Surrogate-model predictions

| Crystal | Method | Remark | Work of interfacial separation [J/m^2] |
|---|---|---|---|
| Fm-3m LaBi(100) on Fm-3m ScSb(100) | ML-r2SCAN+rVV10 | - | 0.7 |
| cubic TaN(100)/cubic NbRuSb(100) interface | ML-r2SCAN+rVV10 | this method failed a lab check: work of separation | 2.4 |
| tetragonal TiGa₃(101)/tetragonal TaRu(110) interface | ML-r2SCAN+rVV10 | - | 3.9 |
| orthorhombic Cu₃Ge(100)/tetragonal Hf₂Ge(112) interface | ML-r2SCAN+rVV10 | - | 3.2 |